formula; space group; case; method; remark; E(+1/0) - E_VBM [eV]
lutetium orthotantalate (LuTaO4); I4_1/a, tetragonal; v_O; ML-HSE; further charges may be stable; 4.16
Gd2NiPtO6; P2_1/c, monoclinic; v_O; ML-r²SCAN with HSE06 band edges; further charges may be stable; 1.10